## diamond(110)–Ni4B3 interface
ML-r2SCAN with HSE06 band edges results
remark: this method failed a lab check
electron barrier height: 4.39 eV

## Si(100)–MgPd interface, with Zn segregated at the interface
ML-r2SCAN with HSE06 band edges results
remark: this method failed a lab check
electron barrier height: 0.51 eV

## ZrSi on Ga2AsP(110)
ML-r2SCAN with HSE06 band edges results
remark: this method failed a lab check
electron barrier height: 0.94 eV

## c-BN(001)–CaSi interface
ML-r2SCAN with HSE06 band edges results
remark: this method failed a lab check
electron barrier height: 2.84 eV

## AlAs(110)–Pt3Si interface
ML-r2SCAN with HSE06 band edges results
remark: this method failed a lab check
electron barrier height: 0.93 eV

## InAlAs2(001)–CaGe interface
ML-r2SCAN with HSE06 band edges results
remark: this method failed a lab check
electron barrier height: 0.16 eV

## AlN(000-1)–Ni2P interface
ML-r2SCAN with HSE06 band edges results
remark: this method failed a lab check
electron barrier height: 2.43 eV

## CdTe(001)–LaZn5 interface
ML-r2SCAN with HSE06 band edges results
remark: this method failed a lab check
electron barrier height: 0.06 eV

## AlGaSb2(110)–ZrGe2 interface
ML-r2SCAN with HSE06 band edges results
remark: this method failed a lab check
electron barrier height: 0.40 eV

## ZnO(10-10)–YAu interface
ML-r2SCAN with HSE06 band edges results
remark: this method failed a lab check
electron barrier height: -0.32 eV

## 3C-SiC(100)–Hf4CuSi4 interface
ML-r2SCAN with HSE06 band edges results
remark: this method failed a lab check
electron barrier height: 0.35 eV

## InP(100)–TaNi3 interface
ML-r2SCAN with HSE06 band edges results
remark: this method failed a lab check
electron barrier height: 0.41 eV

## CdTe(110)–NiBi2 interface
ML-r2SCAN with HSE06 band edges results
remark: this method failed a lab check
electron barrier height: 0.31 eV

## Pd2As on InGaAs2(001)
ML-r2SCAN with HSE06 band edges results
remark: this method failed a lab check
electron barrier height: 0.09 eV

## Zr6FeAl2 on InP(110)
ML-r2SCAN with HSE06 band edges results
remark: this method failed a lab check
electron barrier height: 0.27 eV

## c-BN(001)–La3Sn7 interface
ML-r2SCAN with HSE06 band edges results
remark: this method failed a lab check
electron barrier height: 3.71 eV

## Ag3Sb on AlGaN2(0001)
ML-r2SCAN with HSE06 band edges results
remark: this method failed a lab check
electron barrier height: 1.46 eV

## ScRe2 on Ge(001)
ML-r2SCAN with HSE06 band edges results
remark: this method failed a lab check
electron barrier height: 0.37 eV

## Si(110)–YZn3 interface
ML-r2SCAN with HSE06 band edges results
remark: this method failed a lab check
electron barrier height: 0.38 eV

## AlGaN2(000-1)–VCoSi interface
ML-r2SCAN with HSE06 band edges results
remark: this method failed a lab check
electron barrier height: 1.89 eV

## BeTe(001)–PtTe2 interface
ML-r2SCAN with HSE06 band edges results
remark: this method failed a lab check
electron barrier height: 2.13 eV

## Nb2AlC on α-Ga2O3(11-20)
ML-r2SCAN with HSE06 band edges results
remark: this method failed a lab check
electron barrier height: 0.23 eV

## BAs(110)–Ta2Co interface
ML-r2SCAN with HSE06 band edges results
remark: this method failed a lab check
electron barrier height: 1.34 eV

## AlN(000-1)–WN interface
ML-r2SCAN with HSE06 band edges results
remark: this method failed a lab check
electron barrier height: 2.77 eV

## Ni2B on 3C-SiC(110)
ML-r2SCAN with HSE06 band edges results
remark: this method failed a lab check
electron barrier height: 0.62 eV

## ZnS(110)–PtCoO2 interface
ML-r2SCAN with HSE06 band edges results
remark: this method failed a lab check
electron barrier height: 2.14 eV

## ZnSe(001)–YNi3 interface
ML-r2SCAN with HSE06 band edges results
remark: this method failed a lab check
electron barrier height: 0.52 eV

## ZnS(001)–YIn3 interface
ML-r2SCAN with HSE06 band edges results
remark: this method failed a lab check
electron barrier height: 0.78 eV

## HfN on H-terminated diamond(001)
ML-r2SCAN with HSE06 band edges results
remark: this method failed a lab check
electron barrier height: 4.39 eV

## α-Ga2O3(0001)–TiFe interface
ML-r2SCAN with HSE06 band edges results
remark: this method failed a lab check
electron barrier height: -0.01 eV

## Si(100)–HfH2 interface
ML-r2SCAN with HSE06 band edges results
remark: this method failed a lab check
electron barrier height: 0.24 eV

## GaN(10-10)–ScAg interface
ML-r2SCAN with HSE06 band edges results
remark: this method failed a lab check
electron barrier height: 0.61 eV